LaYRhGa (F$\bar{4}$3m); ML-r²SCAN; bulk modulus B$_0$: 81 GPa
Sr$_2$Co$_3$Zn(01$\bar{1}$2) slab (R$\bar{3}$m); ML-r²SCAN; work function φ: 2.62 eV
GaSe$_2$ (P$\bar{1}$); ML-r²SCAN and r²SCAN+rVV10; static dielectric constant ε$_0$: 10.2
amorphous P$_{19.2}$W$_{8.2}$O$_{72.6}$; ML-r²SCAN+rVV10 (remark: a learned potential made the glass); mass density ρ$_m$: 3.73 g/cc
Pt$_3$Zn on top of Cd$_2$SeTe(110); ML-r²SCAN; interfacial energy: 0.81 J/m2
Ru(11$\bar{2}$0)/1L WSe$_2$ contact; ML-r²SCAN+rVV10; unrelaxed separation energy per unit area: 1.42 J/m2
Sr$_3$As$_4$O$_{12}$I$_2$(10$\bar{1}$4) slab (R$\bar{3}$); ML-r²SCAN+rVV10; surface formation energy: 0.54 J/m2
Cd2InSbS2 (Imm2), (010) surface; ML-r²SCAN; IP: 5.09 eV
Cr$_8$Cu$_2$Ni$_2$GeSe$_{18}$ (R$\bar{3}$m), $\mathrm{Va_{Cu}}^{0}$ defect, Cu-rich; ML-r²SCAN; defect formation enthalpy ΔH$_f$: 0.90 eV
YIn$_4$Al$_2$ (I4/mmm); ML-r²SCAN; bulk modulus B$_0$: 62 GPa
ZrSi$_2$(010)/ε-GaSe(0001); ML-r²SCAN+rVV10 (remark: this method failed a lab check); interfacial work of separation: 0.95 J/m2
amorphous Al$_{22.3}$Ta$_{8.8}$La$_{5.5}$O$_{63.5}$; ML-r²SCAN (remark: a learned potential made the glass); static k value: 13.6
PbHf$_{0.75}$Ti$_{0.25}$O$_3$/Ba$_{0.5}$Sr$_{0.5}$Zr$_{0.75}$Sn$_{0.25}$O$_3$ heterojunction on a (001) SrTi$_{0.5}$Ge$_{0.5}$O$_3$ substrate; an ML model of a dielectric-dependent hybrid+SOC (remark: this method failed a lab check); valence-band offset (PbHf$_{0.75}$Ti$_{0.25}$O$_3$ minus Ba$_{0.5}$Sr$_{0.5}$Zr$_{0.75}$Sn$_{0.25}$O$_3$): 1.44 eV
Au(111)/TiNiSn(110); ML-r²SCAN+rVV10 (remark: this method failed a lab check); interfacial work of separation: 2.81 J/m2
amorphous Sb34Ge10Se26Te30; ML-r²SCAN+rVV10 (remark: a learned potential made the glass); Young's modulus: 20.7 GPa
KVOF$_4$ (Pnma); ML-r²SCAN; hole effective mass m$_p$*: 12.6 m_0